Surrogate-model predictions

crystal  case  functional  equilibrium binding energy at the valence band's top [eV]
h-BN  nearest-neighbour pair of the Sr-on-B substitution and the Mg-on-B substitution  ML-predicted HSE06  1.87